# Learned estimates of DFT results for possibly hypothetical materials (not simulated directly)

[ML-r2SCAN meta-GGA] LaMoO4Cl (space group C2/m, monoclinic) (remark: without LO-TO splitting): ω_max(Γ) = 956 1/cm
[ML-r2SCAN meta-GGA] AgGaIrS4 (space group Fmmm): E_f = -0.45 eV atom⁻¹
[ML-DD-RSH-CAM] LiGaGe2As4 (space group I-42m, tetragonal), Ge-on-Ga antisite defect (Ge_Ga) (remark: further charges may be stable): (0/-1) defect level above the top of the valence band = 0.81 eV
[ML-r²SCAN+rVV10] a-In0.15Sb0.18Se0.46S0.21 (remark: a learned potential made the glass): mass density = 4.85 g/cm3